Estimated by a model fitted to DFT

- silica (P3₂21), oxygen-vacancy-assisted migration of oxygen-site fluorine, α-quartz, q = +3: estimated DFT-r2SCAN migration barrier 3.33 eV
- zinc selenide (F-43m), interstitial zirconium (Zrᵢ) diffusion, zinc-blende, q = +4: ML-predicted DFT-r2SCAN migration barrier 1.8 eV
- aluminum oxide (C2/m), oxygen-vacancy-assisted migration of oxygen-site silicon, θ-phase, q = +2: ML-predicted DFT-HSE06 migration barrier 2.64 eV
- silicon (Fd-3m), interstitial carbon (Cᵢ) diffusion, diamond-cubic, q = -1: ML-DFT-r2SCAN migration barrier 0.55 eV
- gallium antimonide (F-43m), gallium-vacancy-assisted migration of gallium-site phosphorus, zinc-blende, q = +1: ML-estimated DFT-r2SCAN migration barrier 2 eV